Learned estimates of DFT results

* Ni$_2$CdCrF$_{10}$ in C2: ML-r²SCAN magnetisation 0.172 T
* Ag$_6$OsO$_8$ in R$\bar{3}$: ML-r²SCAN magnetisation 0.038 T